ML estimates for possibly hypothetical materials (not simulated directly):

Compound & Symmetry & System & Functional & Remark & Result \\
\hline
CuScFeS$_4$ & Imma, #74 & - & ML-r2SCAN & - & shear modulus 34.1 GPa \\
La$_2$NSe & R3m, #160 & - & ML-r2SCAN & - & formation energy -1.85 eV/atom \\
TiGaI$_3$ & Cmcm, #63 & - & ML-r2SCAN & - & bulk modulus 13.0 GPa \\
Mn9Ni2Sb12Te4Mo3 & C2/m & - & ML-r2SCAN & - & intraband plasma frequency 1.97 eV \\
hexagonal Hf(0001)/cubic LaN(100) interface & - & - & ML-r2SCAN+rVV10 with HSE06 band edges & this method failed a lab check & electron barrier height -0.50 eV \\
junction between LaAlO$_3$ and YSc$_{0.25}$Al$_{0.75}$O$_3$, pseudomorphic on KNbO$_3$(001) & - & - & an ML model of a dielectric-dependent hybrid + SOC & this method failed a lab check & conduction band step from LaAlO$_3$ to YAl$_{0.75}$Sc$_{0.25}$O$_3$ 1.31 eV \\
junction between β-AlGa$_{0.75}$In$_{0.25}$O$_3$ and β-Al$_{0.5}$In$_{0.25}$Ga$_{1.25}$O$_3$, pseudomorphic on β-AlIn$_{0.25}$Ga$_{0.75}$O$_3$($\bar{2}$01) & - & - & an ML model of a dielectric-dependent hybrid + SOC & this method failed a lab check & conduction band step from β-AlIn$_{0.25}$Ga$_{0.75}$O$_3$ to β-Al$_{0.5}$In$_{0.25}$Ga$_{1.25}$O$_3$ -0.35 eV \\
cubic KZnF$_3$(100) with a cubic ZnSe(110) overlayer & - & - & ML-r2SCAN+rVV10 with HSE06 band edges & - & valence band step from KZnF$_3$ to ZnSe 2.55 eV \\
amorphous Al62Sc23Ge15 oxide & - & - & ML-r2SCAN & a learned potential made the glass & ε$_s$ 10.8 \\
glassy Si$_{0.6}$Y$_{0.31}$Sc$_{0.09}$O$_{1.158}$N$_{0.428}$ & - & - & ML-r2SCAN & a learned potential made the glass & ΔE$_f$ -2.72 eV/atom \\
Ta$_2$Mo$_4$Ir$_3$Pt$_3$ & P$\bar{1}$, #2 & - & ML-r2SCAN & - & shear modulus 150 GPa \\
RbLa$_2$SbTe$_2$ & P$\bar{3}$m1, #164 & (0001)-oriented surface & ML-r2SCAN+rVV10 & - & surface energy σ 0.53 J m⁻² \\
orthorhombic BaCl$_2$(001) with an orthorhombic SiSe$_2$(010) overlayer & - & - & ML-r2SCAN+rVV10 with HSE06 band edges & - & valence band step from BaCl$_2$ to SiSe$_2$ 0.78 eV \\
glassy 24.2Al$_2$O$_3$-48.5SiO$_2$-14.4Ta$_2$O$_5$-12.9La$_2$O$_3$ (mol%) & - & - & ML-r2SCAN & a learned potential made the glass & ΔE$_f$ -3.14 eV/atom \\
YNi on Ge(111) & - & - & ML-r2SCAN with HSE06 band edges & this method failed a lab check & electron barrier height 0.43 eV \\
Rh(Ta) alloy at 700 K & - & - & ML-r2SCAN & - & GB segregation free energy -0.18 eV \\